Estimates, from a fitted model

ML-estimated hardness [GPa]:
LaNbSe$_{4}$ (space group Fm$\bar{3}$m, No. 225) | 2.37
Sm$_{0.8}$Pr$_{0.2}$ | 0.64
Ca$_{5}$As$_{3}$O$_{12}$H | 4.43
Fe$_{2}$WSi$_{4}$ | 11.5
SrDyAgS$_{3}$ | 2.24
Co6SnAu5 | 3.22
PtAuS$_{4}$ | 2.51
Ni3B4 | 18.7